Output of a DFT surrogate for possibly hypothetical materials:

Task: estimate the ML-r²SCAN shifted to the HSE06 gap result for Dy2SnS5 (Pbam) (remark: 4f levels left out).
Answer: estimated offset of the absorption onset above the band gap 0.370 eV